hexagonal AlGa3Se4 (P63mc) by ML-r²SCAN+rVV10 and r²SCAN → largest longitudinal e 0.05 C/m²
orthorhombic RbO3 (Imm2) by ML-r²SCAN and HSE06 → largest longitudinal e 0.16 C/m²